the nickel pyroarsenate(001) surface in C2 was studied in ML-r2SCAN+U+rVV10, where its ionization potential equals 7.67 eV.
Within an ML model of a dielectric-dependent hybrid + spin-orbit coupling, a KNbO$_{3}$/AgNb$_{0.75}$Ta$_{0.25}$O$_{3}$ heterostructure (substrate: KTa$_{0.25}$Nb$_{0.75}$O$_{3}$(001)) (remark: this method failed a lab check) is found to have a barrier height for holes going from KNbO$_{3}$ to AgTa$_{0.25}$Nb$_{0.75}$O$_{3}$ of -0.59 eV.
FeGe on top of Ga$_{2}$AsP(110) was studied in ML-r2SCAN with HSE06 band edges (remark: this method failed a lab check), where its electron Schottky barrier equals 1.01 eV.
Within ML-r2SCAN, TiSi on top of CdZnTe$_{2}$(001) is found to have an interface energy E$_{int}$ of 0.86 J/m².
amorphous B$_{66}$Zr$_{15}$Ta$_{9}$Mo$_{10}$ was studied in ML-r2SCAN (remark: a learned potential made the glass), where its energy of formation from the elements equals -0.39 eV per atom.
Within ML-r2SCAN+rVV10, Zn2Hg2SbPI2 in P21/c is found to have a CBM effective mass of 0.191 m0.
NaBrO2·3H2O in P-1 was studied in ML-HSE06, where its electronic dielectric constant equals 2.30.
the NaRhO$_{2}$(10-14)/SrSe(100) heterojunction was studied in ML-r2SCAN+rVV10 with HSE06 band edges, where its barrier height for holes going from NaRhO$_{2}$ to SrSe equals 0.17 eV.
Tl on top of GaP(110) was studied in ML-r2SCAN, where its interface energy E$_{int}$ equals 0.86 J/m².
P as a dilute alloying solute in lanthanum in Fm-3m was studied in ML-r2SCAN, where its ΔH$_{sol}$ (elemental solute reference) equals -2.30 eV.
Within ML-r2SCAN, the Co$_{2}$Fe$_{3}$TiN(113) surface in P4/mmm is found to have a vacuum work function of 4.30 eV.
AgPdMg in P6$_{2}$22 was studied in ML-r2SCAN, where its bulk modulus B equals 103 GPa.